ML-DFT (r2SCAN) gives ReSn6Ru2 (space group P-3m1) a rigidity modulus of 46 GPa.